{"formula": "tetragonal La4LuBiP6O24", "sg": "I-4m2", "xc": "ML-HSE06", "predicted bandgap [eV]": 5.85}
{"formula": "cubic Fr3ZnF6", "sg": "Fm-3m", "xc": "ML-HSE06", "predicted bandgap [eV]": 0.00}
{"formula": "orthorhombic LiSrN", "sg": "Pca2_1", "xc": "ML-G0W0 with spin-orbit coupling", "predicted bandgap [eV]": 1.88}
{"formula": "tetragonal CsMn8GaGeSe4", "sg": "P4/mmm", "xc": "ML-G0W0 with spin-orbit coupling", "predicted bandgap [eV]": 1.23}
{"formula": "tetragonal Ba2PdPt3As4", "sg": "P-4m2", "xc": "ML-HSE06", "predicted bandgap [eV]": 0.00}
{"formula": "CuCoO3", "sg": "Pnma", "xc": "ML-HSE06", "predicted bandgap [eV]": 1.40}
{"formula": "monoclinic SrNiFeB6", "sg": "C2/m", "xc": "ML-HSE06", "predicted bandgap [eV]": 0.00}
{"formula": "orthorhombic Cs3SrEu4V8O32", "sg": "F222", "xc": "ML-HSE06", "predicted bandgap [eV]": 0.08}
{"formula": "SrCa3CdO5", "sg": "Cm", "xc": "ML-HSE06", "predicted bandgap [eV]": 4.18}
{"formula": "monoclinic Ca11Mn2N10", "sg": "Cm", "xc": "ML-HSE06", "predicted bandgap [eV]": 1.29}
{"formula": "triclinic La3InO6", "sg": "P-1", "xc": "ML-HSE06", "predicted bandgap [eV]": 4.44}
{"formula": "monoclinic SbAuGa2Te2Se2", "sg": "C2", "xc": "ML-HSE06", "predicted bandgap [eV]": 1.21}